Estimates, from a fitted model

For each compound: ML-estimated electronic dielectric constant; ML-estimated total thermal conductivity [W/(m K)]
orthorhombic AlSc0.8Fe0.2F5 (Immm, no. 71): 1.96, 3.91
Cs2Cd2O3: 3.85, 1.25
BaSiP2: 8.2, 4.03
NiBi0.14Sb1.86Te4: 32.9, 1.28
Al0.12Ga0.38In0.4Pd0.1P: 10.5, 3.89
Lu2Te2O7: 4.17, 1.82
NaLaGeO4: 3.34, 2.31
Sr2CuI2S2: 5.2, 1.15
Be4Sn2O9Na2: 3.06, 5.01
InTe0.74O0.26: 13.3, 0.88
tetragonal AgNa2AsSe4 (I-42m, no. 121): 6.2, 0.54
Sc0.8Au0.2Br3: 3.82, 0.81
Sb1.96B0.04Te3: 47.9, 1.09
Fe12Mg2Ca2O22: 5.3, 5.4
V2FePr2TbO11: 4.38, 2.58
MnTi2Se6: 14.9, 2.38